Surrogate-model predictions

Calculations on the complex formed by a Lu substitutional on Hf and N in an interstitial position in monoclinic hafnium oxide (space group P2_1/c, #14) with ML-estimated HSE06 (remark: shallow levels aren't counted) yield an E_CBM - E(-1/0) of 2.86 eV.
Calculations on Be on Si's site next to interstitial Na in alpha-quartz SiO2 (space group P3221) with ML-HSE06 (remark: shallow levels aren't counted) yield an E_CBM - E(-1/0) of 5.83 eV.